A fitted model's guesses for real and hypothetical materials (not first-principles results).

crystal, method, remark, E [GPa]
amorphous Zr96Si4 oxide, ML-r²SCAN+rVV10, a learned potential made the glass, 138